Surrogate-model predictions.

Calculations on crystalline Mo3AlC4 on amorphous ZrO2 with ML-r2SCAN (remark: a learned potential made the glass; this method failed a lab check) yield an eWF of 3.92 eV.